Calculated results with some random noise added

approximate r2SCAN predicts that interstitially diffusing La carrying total charge +3 in WSe2 (space group P63/mmc) (bulk 2H) (remark: r2SCAN's barrier changed by -0.38 eV from the smaller supercell to the larger, so it may not be converged in the cell's size) has a diffusion barrier (within the (0 0 1) plane) of 1.34 eV.
approximate r2SCAN gives Pt on Ti moving with a neighbouring V_Ti in Ti (hcp) an activation energy for migration (within the (0 0 1) plane) of 1.21 eV.
approximate HSE06 gives Sc on Ga moving with a neighbouring V_Ga, q = -3 in zinc-blende GaAs a hopping barrier for long-range diffusion (in all three dimensions) of 1.52 eV.
approximate r2SCAN predicts that migration of interstitial Zr in HfO2 (space group Pca21) (polar orthorhombic, charge +4) (remark: r2SCAN's barrier changed by +0.48 eV from the smaller supercell to the larger, so it may not be converged in the cell's size) has a migration barrier (along [0 0 1]) of 2.39 eV.
approximate r2SCAN gives the Ni interstitial, q = 0 in GaSb (space group F-43m) (zinc-blende) a long-range migration barrier (in all three dimensions) of 0.45 eV.
approximate r2SCAN predicts that migration of interstitial He in AlN (space group P63mc) (wurtzite, charge 0) has a migration enthalpy (along [0 0 1]) of 1.93 eV.
approximate HSE06 predicts that the Sn_In–V_In complex, q = -2 in zinc-blende InP has an activation energy for migration (in all three dimensions) of 1.88 eV.
approximate r2SCAN predicts that the +1 state of interstitial Na atoms in Ga2O3 (β-phase) has a migration barrier (along [0 1 0]) of 0.37 eV.
approximate r2SCAN predicts that Ar_int carrying total charge 0 in germanium has a long-range migration barrier (in all three dimensions) of 0.79 eV.
approximate HSE06 gives Ge_Al with a neighbouring V_Al carrying total charge -2 in AlAs (space group F-43m) (zinc-blende) a migration enthalpy (in all three dimensions) of 2.14 eV.
approximate HSE06 predicts that diffusing Cr interstitials in the +3 charge state in InGaZnO4 (space group P2/m) (ordered crystalline, unpaired electrons: 3) (remark: r2SCAN's barrier changed by +0.41 eV from the smaller supercell to the larger, so it may not be converged in the cell's size) has a migration barrier (along [0 1 0]) of 1.05 eV.
approximate r2SCAN predicts that Cl(Se) diffusing via V(Se) in charge state +1 in zinc-blende ZnSe has a hopping barrier for long-range diffusion (in all three dimensions) of 2.12 eV.
approximate r2SCAN gives P_i^-1 in GaN (wurtzite) (remark: In r2SCAN a form with the displaced host atom further from the guest, or the host further rearranged, lies up to 0.5 eV below the lowest compact form) a migration barrier (within the (0 0 1) plane) of 1.18 eV.
approximate HSE06 predicts that interstitial Ta, q = +5 in YF3 (orthorhombic) (remark: The lowest form's or the saddle's largest moves, in the smaller cell and then in HSE06, add up to over 0.8 Å, so HSE06's value is less sure) has a diffusion barrier (along [0 1 0]) of 1.74 eV.
approximate r2SCAN gives Ru hopping via vacancies in TiN (space group Fm-3m) (rock-salt, on Ti's site, paired with a vacancy of Ti) (remark: The lowest form has the vacancy as far from the guest as the definition allows, so they may repel, and be kept together only by the definition) a migration enthalpy (in all three dimensions) of 3.96 eV.
approximate r2SCAN gives Cl on interstitial sites with charge -1 in Cu2O (cuprite) (remark: The lowest form's or the saddle's largest moves, in the smaller cell and then in HSE06, add up to over 0.8 Å, so HSE06's value is less sure) a hopping barrier for long-range diffusion (in all three dimensions) of 0.02 eV.
approximate r2SCAN predicts that diffusing S interstitials in charge state 0 in SiO2 (space group P3221) (α-quartz) has a rate-limiting migration barrier (along [0 0 1]) of 1 eV.
approximate r2SCAN gives Fe migration by the interstitial mechanism in MgO (space group Fm-3m) (rock-salt, charge 0, unpaired electrons: 2) a migration barrier (in all three dimensions) of 0.34 eV.
approximate HSE06 predicts that Ge_Sc with a neighbouring V_Sc, q = -2 in Sc2O3 (space group Ia-3) (bixbyite) has a diffusion barrier (in all three dimensions) of 2.36 eV.